Surrogate-model predictions

{"compound": "Pnma Ba3GeO(010) on Fm-3m RbI(110)", "method": "ML-predicted r2SCAN+rVV10", "work of separation [J/m²]": 0.47}